# Values estimated by a neural network for possibly hypothetical materials

Formula  Space group  Case  Theory  Result
Sc5BiTe2Se2  Pmm2  (001) surface  ML-r2SCAN  E_vac − EF 3.51 eV
LaNbCo2C2  P-3m1  -  ML-PBEsol  incompressibility 190 GPa